| Crystal | Method | Remark | Electron injection barrier [eV] |
|---|---|---|---|
| monolayer SnS on TaN(110) | ML-r2SCAN+rVV10 with HSE06 band edges | this method failed a lab check | 1.06 |
| monolayer h-BN on Hf(0001) | ML-r2SCAN+rVV10 with HSE06 band edges | this method failed a lab check | 2.02 |
| 1L Sb2Te3/Ti(10-10) | ML-r2SCAN+rVV10 with HSE06 band edges | this method failed a lab check | -0.06 |
| 1L MoSSe (Se side down)/Ti3C2Cl2 | ML-r2SCAN+rVV10 with HSE06 band edges | this method failed a lab check | 1.00 |
| 1L BiOCl/Ru(0001) | ML-r2SCAN+rVV10 with HSE06 band edges | this method failed a lab check | -0.30 |
| 1L PtSe2/CuZn(110) | ML-r2SCAN+rVV10 with HSE06 band edges | this method failed a lab check | 0.89 |
| monolayer GaSe on Y(10-10) | ML-r2SCAN+rVV10 with HSE06 band edges | this method failed a lab check | 1.73 |
| 1L MoSe2/Pb(111) | ML-r2SCAN+rVV10 with HSE06 band edges | this method failed a lab check | 0.48 |